Estimates, from a fitted model

compound | ML-estimated T_m [K]
intermetallic SmGa₁₂ (#139): 670
intermetallic Ho₂₆Cd₉Ru₈: 1300
Ta₀.₆₄₄Ce₀.₂₇₆As (tantalum cerium arsenide): 2200
K2Na2GeSe4: 920
O₂Xe: 420
Mn₂C (manganese carbide): 1600
RbCl2: 530
Cs3CeSiCl10: 820
vanadium pentasulfide: 1100
Pb₀.₈Cd₀.₂F₂ (lead cadmium fluoride): 1000
intermetallic RuPt₃: 1900
CuHg₂Br₆ (copper mercury bromide) (#14): 520
intermetallic ScMo₂ (#227): 2200
PrSi3: 1500
potassium calcium fluoride: 1400
Be13Ge: 1700
EuBi: 1500
Cl₃H₆N₂Y: 620
CLiNS (#62): 520
As₄Be₃P₂Si₃: 1700
Al2Sb: 880
F₆Lu₂O₃W: 1300
O₈Tc₂Zn: 820
intermetallic Al₁₃Lu: 1000
Li₂Re₃O₁₀ (lithium rhenium oxide): 1200
Cs₂Zn₃S₄ (cesium zinc sulfide) (#72): 1300
SbI5: 420
Cl₄PbTe₃: 600
SiSnO: 930
RbYSe₂ (rubidium yttrium selenide): 1700
Cs₃GdBr₆ (cesium gadolinium bromide): 1000
intermetallic Sn₅La: 910